At the ML-r2SCAN shifted to the HSE06 gap level, LiSrC3O3N3 in P-62m, hexagonal shows a predicted absorption onset energy minus bandgap of 0.193 eV.
According to ML-r2SCAN shifted to the HSE06 gap, Ba2TaF9 in P-62m, hexagonal has a predicted absorption onset energy minus bandgap of 0.145 eV.
According to ML-r2SCAN+rVV10 shifted to the HSE06 gap, Fr2AmCl4 in P4/mbm, tetragonal has a predicted absorption onset energy minus bandgap of 0.242 eV.
At the ML-r2SCAN shifted to the HSE06 gap level, Ac(CN2)Cl in P2_1/m, monoclinic shows a predicted absorption onset energy minus bandgap of 0.365 eV.
At the ML-r2SCAN shifted to the HSE06 gap level, cubic antiperovskite Mg3SbN shows a predicted absorption onset energy minus bandgap of 0.119 eV.
At the ML-r2SCAN shifted to the HSE06 gap level, SrSbO2Br in P1, triclinic shows a predicted absorption onset energy minus bandgap of 0.337 eV.
According to ML-r2SCAN+rVV10 shifted to the HSE06 gap, NbC2H6SeCl5 in P-1, triclinic has a predicted absorption onset energy minus bandgap of 0.057 eV.
According to ML-r2SCAN+U shifted to the HSE06 gap, ScMnRuO6 in P-31c, trigonal has a predicted absorption onset energy minus bandgap of 0.131 eV.
At the ML-r2SCAN shifted to the HSE06 gap+SOC level, Na2PbCaBr6 in R3 shows a predicted absorption onset energy minus bandgap of 0.006 eV.
According to ML-r2SCAN+rVV10 shifted to the HSE06 gap, C6H17GeN3S3 in P-1, triclinic has a predicted absorption onset energy minus bandgap of 0.107 eV.
At the ML-r2SCAN shifted to the HSE06 gap+SOC level, Ba3Rh2O2S4 in P2/c, monoclinic shows a predicted absorption onset energy minus bandgap of 0.130 eV.
At the ML-r2SCAN+rVV10 shifted to the HSE06 gap level, FrAs4O6Br in P6/mmm shows a predicted absorption onset energy minus bandgap of 0.407 eV.
At the ML-r2SCAN+rVV10 shifted to the HSE06 gap level, C13H15ClN2O6 in P2_1, monoclinic shows a predicted absorption onset energy minus bandgap of 0.034 eV.
According to ML-r2SCAN+U shifted to the HSE06 gap, BiLuCoO5 in P21/c has a predicted absorption onset energy minus bandgap of 0.105 eV.
According to ML-r2SCAN+U shifted to the HSE06 gap, Sr3V2SiPo6O18 in Cc, monoclinic has a predicted absorption onset energy minus bandgap of 0.203 eV.
According to ML-r2SCAN shifted to the HSE06 gap+SOC, NbAl2BiF14 in Cc has a predicted absorption onset energy minus bandgap of 0.044 eV.
According to ML-r2SCAN+U+rVV10 shifted to the HSE06 gap, Cd2CoBr6 in P-31m has a predicted absorption onset energy minus bandgap of 0.253 eV.
At the ML-r2SCAN+rVV10 shifted to the HSE06 gap level, CH4N3K in Pnma, orthorhombic shows a predicted absorption onset energy minus bandgap of 0.219 eV.
According to ML-r2SCAN shifted to the HSE06 gap, Rb3Hg2ZnCl9 in P-3m1, trigonal has a predicted absorption onset energy minus bandgap of 1.050 eV.
According to ML-r2SCAN shifted to the HSE06 gap, Na2LiTi3Mn3O12 in P2_1/c, monoclinic has a predicted absorption onset energy minus bandgap of 0.149 eV.
At the ML-r2SCAN+rVV10 shifted to the HSE06 gap level, LaHgSbS4 in C2/m, monoclinic shows a predicted absorption onset energy minus bandgap of 0.278 eV.
At the ML-r2SCAN shifted to the HSE06 gap level, ZnSn2O2(VO4)2 in Fdd2 shows a predicted absorption onset energy minus bandgap of 0.116 eV.
According to ML-r2SCAN+rVV10 shifted to the HSE06 gap, Mn2PaBr8 in C2/m, monoclinic has a predicted absorption onset energy minus bandgap of 0.676 eV.
According to ML-r2SCAN+rVV10 shifted to the HSE06 gap, C16H15NO5 in P21 has a predicted absorption onset energy minus bandgap of 0.036 eV.
At the ML-r2SCAN+U shifted to the HSE06 gap level, K3UCl7 in P1, triclinic shows a predicted absorption onset energy minus bandgap of 1.094 eV.
At the ML-r2SCAN shifted to the HSE06 gap level, InF3 in R-3c, rhombohedral shows a predicted absorption onset energy minus bandgap of 0.273 eV.
At the ML-r2SCAN+U shifted to the HSE06 gap level, AlCaNbO6 in P42nm shows a predicted absorption onset energy minus bandgap of 0.229 eV.
At the ML-r2SCAN+rVV10 shifted to the HSE06 gap level, C21H21OV in R3, rhombohedral shows a predicted absorption onset energy minus bandgap of 0.029 eV.
At the ML-r2SCAN shifted to the HSE06 gap level, Ag2Ca3B5O8(SO4)2(OH)2Cl in C2/c shows a predicted absorption onset energy minus bandgap of 0.686 eV.
According to ML-r2SCAN+rVV10 shifted to the HSE06 gap, Pb15ZrS17 in C2/c, monoclinic has a predicted absorption onset energy minus bandgap of 0.319 eV.
At the ML-r2SCAN+rVV10 shifted to the HSE06 gap level, TlPoCl in P6_3mc, hexagonal shows a predicted absorption onset energy minus bandgap of 0.246 eV.
At the ML-r2SCAN shifted to the HSE06 gap+SOC level, Cs10La10Hf3Po2Te30 in C2/m, monoclinic shows a predicted absorption onset energy minus bandgap of 0.193 eV.